A fitted model's guesses for possibly hypothetical materials (not calculations).

crystal; symmetry; case; theory; remark; result
Hf5Si3/diamond(110); -; -; ML-r²SCAN with HSE06 band edges; this method failed a lab check; electron barrier 4.31 eV
SrLaS2F; P4/nmm, No. 129; (102) facet; ML-r²SCAN; -; surface energy 0.48 J/m2
melt-quenched amorphous Al2O3–SiO2–Sc2O3 (27.2 mol% Al2O3, 52.9 mol% SiO2, 19.9 mol% Sc2O3); -; -; ML-r²SCAN; a learned potential made the glass; formation energy -3.19 eV/atom
β-Al0.25In0.25Ga1.5O3/β-Al1.5In0.25Ga0.25O3 heterojunction, strained to β-Al0.5Ga1.5O3 (010); -; -; an ML model of a dielectric-dependent hybrid+SOC; this method failed a lab check; electron barrier from the first layer into the second 1.01 eV